Estimated by a model fitted to DFT

BaS(100) with a ThGe(100) overlayer
functional: ML-predicted r2SCAN+rVV10
remark: this method failed a lab check: work of separation
ideal work of separation: 0.54 J/m2

BaGeO<sub>3</sub>(001) with a MgF<sub>2</sub>(101) overlayer
functional: ML-predicted r2SCAN+rVV10
ideal work of separation: 1.03 J/m2

Sr<sub>4</sub>As<sub>2</sub>O(001) with a Ni(110) overlayer
functional: ML-predicted r2SCAN+rVV10
remark: this method failed a lab check: work of separation
ideal work of separation: 1.7 J/m2

Zr<sub>3</sub>GeO<sub>8</sub>(101) with a ferroelectric orthorhombic HfO<sub>2</sub>(210) overlayer
functional: ML-predicted r2SCAN+rVV10
ideal work of separation: 2.95 J/m2

NiSi<sub>2</sub>(111) with a DyH<sub>2</sub>(110) overlayer
functional: ML-predicted r2SCAN+rVV10
ideal work of separation: 1.81 J/m2

MgSe<sub>2</sub>(100) with a Ta<sub>2</sub>C(10-10) overlayer
functional: ML-predicted r2SCAN+rVV10
remark: this method failed a lab check: work of separation
ideal work of separation: 3.42 J/m2

Ba<sub>3</sub>P<sub>2</sub>O<sub>8</sub>(0001) with an As(0001) overlayer
functional: ML-predicted r2SCAN+rVV10
remark: this method failed a lab check: work of separation
ideal work of separation: 0.28 J/m2

cubic GaN(111)A with a SrHg(111) overlayer
functional: ML-predicted r2SCAN+rVV10
remark: this method failed a lab check: work of separation
ideal work of separation: 1.95 J/m2